Machine-learning estimates, not calculations

When a film of Ce(111) on HfSiO$_4$(100) is calculated with ML-r2SCAN+rVV10 (remark: this method failed a lab check: a work of adhesion's change between two substrates), the W$_{sep}$ is 1.54 J m-2.

When CdP$_2$(110) on a K$_3$P(10$\bar{1}$0) substrate is calculated with ML-r2SCAN+rVV10, the W$_{sep}$ is 0.9 J m-2.

We ran ML-r2SCAN+rVV10 on ZrAl$_3$(001) on a Nb$_3$Sn(100) substrate and found that its W$_{sep}$ is 3.13 J m-2.

When LaOCl(001) on a Sb$_2$TeSe$_2$(0001) substrate is calculated with ML-r2SCAN+rVV10, the W$_{sep}$ is 0.22 J m-2.